Note: every value here is a machine-learned estimate of the named method's result; none was calculated or measured. Some random noise has been added.

For a system consisting of a vacancy decorated with two Mg and one Bi on adjacent substitutional sites in Ge, the surrogate HSE06 overall cluster binding energy (all species neutral, positive when more stable than the fully separated parts) is 4.5 eV.
Going by surrogate r2SCAN+rVV10, the relaxed separation work for Ir(001) on ruthenium diboride-type RuB2(110) with 13.7 O atoms per square nanometre trapped beneath the film (remark: this method has passed no lab check, and failed one on pairs that react) should be about 0.85 J/m2.
According to surrogate r2SCAN, the best-site segregation energy for an extra B atom between lattice sites at the plane of contact between Hf5Ga3 and Si(001) (remark: an idealized interface) equals about -3.4 eV.
Modelling the Cu(111)/K2NiF4-type Sr2TiO4(001) interface with 9.3e14 atoms/cm² of C (remark: not checked against measurements) with surrogate r2SCAN, one finds that the work of adhesion (energy per area to part the interface into relaxed surfaces, leaving the impurity where the energy is lower) is 0.6 J/m2.
Result for interstitial N and Li substituting for Si side by side in Si (Fd-3m) (remark: all defects neutral), surrogate HSE06 level, defect-pair binding energy: 2.4 eV.
Evaluating the work of separation for the Be(0001)/Ti-ended TiB2(0001) (aluminium diboride structure) stack with 0.21 ML of B between the layers (remark: not checked against measurements) with surrogate r2SCAN gives 4.0 J/m².
We consider Se at a site normally held by O as a nearest neighbour of substitutional Pt on the N site in orthorhombic Si2N2O (remark: all defects neutral), for which the surrogate HSE06 pair binding energy is 0.6 eV.
The surrogate r2SCAN value of the work of separation (relaxed separated slabs minus the joined interface, per unit area, with the impurity on its preferred side) for the Pt(001)-on-rutile-type IrO2(110) interface carrying F at a coverage of 3/4 ML (remark: not checked against measurements) is 1.2 J/m².
The surrogate HSE06 result for the defect-pair binding energy of the nearest-neighbour configuration of the Re-on-Sc substitution and one C atom in place of a host O atom in Sc2O3 (remark: all defects neutral) is 2.88 eV.
The surrogate r2SCAN functional places the interface segregation energy (referenced to the dopant inside the semiconductor, negative if the best interface site attracts it) for a single C atom replacing Si at the interface of Lu5Si3 on Si(001) (remark: an idealized interface) at about -1.1 eV.
Next is the Cr(110)/Ta-ended tungsten carbide-type TaN(0001) interface after the addition of 6.7 Cl atoms per square nanometre (remark: not checked against measurements), where surrogate r2SCAN puts the work of separation after relaxation at about 0.3 J/m².
If surrogate r2SCAN is used for a single Se atom replacing Si where CaAl2 (relaxed from COD 1010450) meets Si(111) (remark: an idealized interface), the resulting segregation energy (negative when the best interface site is more stable than a site inside the semiconductor) is about -2.12 eV.
Q: What is the surrogate HSE06 association energy (energy released on pairing, with all species neutral) for the nearest-neighbour configuration of P at a site normally held by Mo and an adsorbed Co atom in monolayer MoTe2? A: about 3.2 eV.
Surrogate HSE06 puts the neutral complex binding energy for the B_Si substitutional defect paired with Na at an interstitial site at nearest-neighbour distance in 3C-SiC at 2.64 eV.
The interfacial dopant segregation energy for substitutional N on the Si site at the boundary between SiGe3(001) and a film of amorphous SiO2 (remark: an idealized interface; a learned potential made the glass), according to surrogate r2SCAN, is -1.5 eV.
